Estimates, from a fitted model

Columns: ML-estimated work function [eV]; ML-estimated formation enthalpy [eV per atom]
Mn0.6Rh2.4O4 = 5.15 -1.17
Ga2ZnTeSe3 = 5.29 -0.72
CF5O2SnBr3 = 5.87 -1.35
Pt2Ge (I4/mmm) = 5.11 -0.38
Y6CrPO13 = 4.26 -3.59
Pd1.9Ru0.1B = 4.65 -0.28
CdCu6 = 4.50 0.00
Hf2Te2.1Bi0.9 = 4.17 -0.78